Estimated by a model fitted to DFT

Compound, Functional, Remark, Ideal work of separation [J/m2]
film of SrAg5(10-10) [P6/mmm] on AlTaO4(001) [Pbcn], ML-r²SCAN+rVV10, this method failed a lab check: work of separation, 1.4
I4/m Hf5Te4(100) on Pnma SrRuO3(100), ML-r²SCAN+rVV10, -, 2
Fd-3m Bi2Ir2O7(100) on Fm-3m KBr(100), ML-r²SCAN+rVV10, this method failed a lab check: work of separation, 0.3
P63/mmc Ti2GaN(10-10) on P63/mmc WSe2(0001), ML-r²SCAN+rVV10, this method failed a lab check: work of separation, 0.5
film of TaS3(10-1) [P2_1/m] on HfH2(112) [I4/mmm], ML-r²SCAN+rVV10, -, 2.2
film of Gd2BiO2(101) [I4/mmm] on NaHoS2(0001) [R-3m], ML-r²SCAN+rVV10, this method failed a lab check: work of separation, 1.2
film of Si2N2O(110) [Cmc2_1] on InTaO4(010) [P2/c], ML-r²SCAN+rVV10, -, 2.7
film of TiSi2(010) [Cmcm] on Ni(111) [Fm-3m], ML-r²SCAN+rVV10, -, 4.6
film of Cs2HgO2(001) [I4/mmm] on Mg2NF(001) [I4_1/amd], ML-r²SCAN+rVV10, -, 0.7
film of Sn(101) [I4_1/amd] on CdZnTe2(100) [P-4m2] [zincblende (110)], ML-r²SCAN+rVV10, this method failed a lab check: work of separation, 0.5
Pnma PdGe(011) on R-3m Sr2NI(0001), ML-r²SCAN+rVV10, this method failed a lab check: work of separation, 0.3
I4/m Ti5Se4(110) on Pmc21 AlInN2(010) [wurtzite (10-10)], ML-r²SCAN+rVV10, this method failed a lab check: work of separation, 1.5
film of PdCu3(100) [Pm-3m] on RhSi(100) [P2_13], ML-r²SCAN+rVV10, -, 3
Be(0001) coating on B-terminated HfB2(0001), ML-r²SCAN+rVV10, "this method has passed no lab check, and failed one on pairs that react", 3.9
film of NiB(010) [Cmcm] on WB2(10-12) [P6_3/mmc], ML-r²SCAN+rVV10, -, 3.6
film of Mo2C(111) [Pbcn] on MgAg(110) [Pm-3m], ML-r²SCAN+rVV10, -, 2.6